Rough figures, taken from calculations and perturbed at random.

For the binding energy (positive if they attract) (between neutral defects) of a vacancy on the copper sublattice adjacent to a magnesium dopant on a copper site in Cu<sub>2</sub>O (copper(I) oxide) (No. 224) (remark: the host may rearrange around v_Cu(0)), approximate HSE06 yields about 3.02 eV.
Modelling the aluminum–vacancy pair in diamond (carbon) with approximate HSE06, one finds that the binding energy (positive if they attract) (Al_C(-1) + v_C(0) → Al_C–v_C(-1)) is about 6.6 eV.
For reference, the approximate HSE06 with spin–orbit coupling electron barrier from the first layer into the second for the interface of AlAs with AlAs<sub>1−x</sub>P<sub>x</sub> (x = 0.125) (substrate: GaAs(110)) is about -0.14 eV.
Applied to a film of crystalline W<sub>3</sub>AlN<sub>4</sub> on amorphous Al<sub>2</sub>O<sub>3</sub>, interfacial oxygen 7 nm⁻² (remark: a learned potential made the glass), approximate r²SCAN gives the unrelaxed work of separation as about 2.75 J/m².
In this work, the top of the highest hop in which the guest moves for diffusion of the S<sub>P</sub>-V<sub>P</sub> complex in zinc-blende gallium(III) phosphide (+2 charge state) (remark: The guest and the vacancy have formal charges of one sign, so they may repel, and be kept together only by the definition) at the approximate r²SCAN level is about 2.1 eV.
Q: What is the approximate r²SCAN vacancy formation energy for diffusion of the Au<sub>Ir</sub>-V<sub>Ir</sub> complex in fcc iridium? A: about 1.99 eV.
The approximate r²SCAN data give the free energy of segregation to grain boundaries for Re solute in Mo at 600 K as -0.66 eV.
As for interstitial oxygen in hexagonal lanthana, the metastable transition level below conduction band (-1/-2) with approximate HSE06 comes out at about 3.91 eV.
The value we adopt for the approximate r²SCAN segregation energy (from the interior of Al0.5Ga0.5As) of a substitutional Sc impurity (Al or Ga site) at the Al<sub>0.5</sub>Ga<sub>0.5</sub>As/GaAs(001) interface (1.56·10¹⁴ at./cm²) is about 0.09 eV.
The approximate HSE06 value of the migration barrier (along [0 0 1]) for Ru<sub>i</sub> migration in polar orthorhombic hafnia (+1 charge state, unpaired electrons: 1) is 2.71 eV.
The approximate PBE0 result for the transition level above valence band (0/-1) of a carbon dopant on an oxygen site adjacent to a carbon dopant on an oxygen site in ferroelectric orthorhombic hafnia (remark: a level of C_O–C_O may be missing) is about 4.35 eV.
Result for interstitial carbon adjacent to a substitutional magnesium atom in diamond (carbon) (remark: Mg_C–C_i(0) has rearranged away from the named sites), approximate r²SCAN level, metastable transition level above valence band (0/-1): 2.0 eV.
What does approximate HSE06 give for the energy relative to the main interface site (in place of Ga, in the fourth atomic layer of GaSb) of Mg in place of Ga at the interface of InAs on GaSb(001) (1.33×10¹⁴ per cm²)? about 0.05 eV.
We report the approximate r2SCAN+rVV10 with HSE06 band edges electron barrier for a P6<sub>3</sub>/mmc AuSn (10-10)/F-43m VFeSb (100) Schottky contact (remark: this method failed a lab check: a barrier's change between two metals on one substrate) as 0.63 eV.
The short answer is that the approximate HSE06 binding energy (positive if they attract) (between neutral defects) for a vacancy on the oxygen sublattice adjacent to an antimony dopant on a tin site in tetragonal rutile stannic oxide is about 0.90 eV.
